NbPt₃Zn₂ in Cmmm, #65
functional: ML-DFT (r2SCAN)
plasma energy: 5.01 eV

amorphous Te₅₅Hf₂₉Se₁₆
functional: ML-r²SCAN+rVV10
remark: a learned potential made the glass
energy of formation ΔE_f: -0.73 eV per atom

B₃Ca₂Pt₅Ti₅(101̄2) surface in P3m1, #156
functional: ML-DFT (r2SCAN)
F adsorption energy (r2SCAN): -2.76 eV

BO₃PRa₃ in Pm, #6
functional: ML-DFT (r2SCAN)
bulk modulus B: 44.8 GPa

O₇Os₂Y₂ pyrochlore
functional: ML-PBE0
electronic contribution to the dielectric constant: 5.61

SrTe(100) (Fm3̄m)/CuI(100) (F4̄3m) heterostructure
functional: ML-r²SCAN+rVV10 with HSE06 band edges
valence band offset ΔE_v (positive if lower in CuI): -0.25 eV

Pr6V5Fe13SbAs4 in Pm, neutral Pr vacancy, Pr-rich
functional: ML-DFT (r2SCAN)
formation energy E_f: 2.73 eV

Sc5HfGe6 in C2/m
functional: ML-DFT (r2SCAN)
plasma energy: 3.34 eV

Li₈PtS₆ in P3̄1c, #163
functional: ML-DFT (r2SCAN)
G: 27.5 GPa

C₂CaGe₂Sr₂(101) surface in P2₁/m, #11
functional: ML-DFT (r2SCAN)
work function φ: 2.67 eV

largely disordered MoSr on amorphous HfO2 with 4.5 O/nm² between them
functional: ML-DFT (r2SCAN)
remark: a learned potential made the glass
unrelaxed W_sep: 2.96 J/m2

V3Ir on InGaAs2(001)
functional: ML-r²SCAN with HSE06 band edges
remark: this method failed a lab check
Φ_Bn: 0.01 eV

Nb₃Si₅Te₈(110) surface in Pm3̄m, #221
functional: an ML model of the study of adsorption in HSE06+D4 (starting from r²SCAN+rVV10's structures)
energy change on sulfur adsorption using the HSE06 hybrid functional with Grimme's D4 dispersion: -1.04 eV

Y2HfGeTe6 in C2/m
functional: ML-r²SCAN+rVV10
bulk modulus B: 29.3 GPa

CuGaSe₂(101) (I4̄2d)/Sr₄P₂O(001) (I4/mmm)
functional: ML-r²SCAN+rVV10
remark: this method failed a lab check
work of interfacial separation: 0.91 J/m2

AuGa/AlGaAs₂(110)
functional: ML-DFT (r2SCAN)
energy per unit interface area: 0.75 J/m2

O₂Rb₂Sn in P3̄m1, #164
functional: ML-r²SCAN+U
valence-band hole effective mass: 1.14 m_0

O₇Rb₂Tl₄ in P3̄1m, #162
functional: ML-DFT (r2SCAN)
valence-band hole effective mass: 2.59 m_0

(NH₄)₂Zn₂P₆O₁₈·8H₂O in P1̄, #2
functional: ML-hybrid DFT (HSE06)
predicted E_g: 7.06 eV

monolayer SnSe on Co(0001)
functional: ML-r²SCAN+rVV10
unrelaxed work of adhesion: 2.30 J/m2

Bi₂CuSm in R3, #146
functional: ML-DFT (r2SCAN)
bulk resistivity at room temperature: 40.7 micro-ohm cm

Cu₃Pd in Pm3̄m, #221, neutral point defect V_Cu, under copper-rich conditions
functional: ML-DFT (r2SCAN)
formation energy E_f: 1.19 eV

Pd5B2 on GaAs(001)
functional: ML-DFT (r2SCAN)
energy per unit interface area: 0.64 J/m2

monolayer WS₂/VTe₂
functional: ML-r²SCAN+rVV10 with HSE06 band edges
remark: this method failed a lab check
Φ_Bn: 1.06 eV